Values estimated by a neural network for materials that may not exist (not simulated directly).

When diffusion of interstitial Mg in corundum-type Mg4Nb2O9 (ion charge: 2, path: the easiest) is calculated with ML-HSE06 on a learned potential's paths, the migration energy ΔEm is 2.05 eV.